# Properties predicted by machine learning for possibly hypothetical materials (not simulated directly)

ML-DFT (r2SCAN) run on Ca4NbV (space group Cmcm, no. 63) finished: phonon-limited resistivity at 300 K = 70 μΩ cm
ML-r²SCAN+D3 run on a-Ge32Te21Se47 (remark: a learned potential made the glass) finished: predicted gap without tail states = 1.31 eV
ML-r²SCAN+U and HSE06 run on Gd2YCrO6 (space group R3, no. 146) finished: electronic permittivity = 4.18
ML-r²SCAN+rVV10 with HSE06 band edges run on Pb(001) on CdF2(110) (fluorite structure) finished: electron barrier = 0.54 eV
ML-DFT (r2SCAN) run on Na2Ba2(O2)3 (space group C2/m) finished: mean electron mass = 0.97 m_e
ML-DFT (r2SCAN) run on HfO2 with a crystalline W3AlN4 overlayer (remark: a learned potential made the glass; this method failed a lab check) finished: effective work function = 4.20 eV
ML-DFT (r2SCAN) run on RbAgBeS2 (space group I-4m2, no. 119) finished: mean electron mass = 0.33 m_e
ML-DFT (r2SCAN) run on MgBe3Fe4O10 (space group C2/c, no. 15) finished: electronic permittivity by r2SCAN = 4.97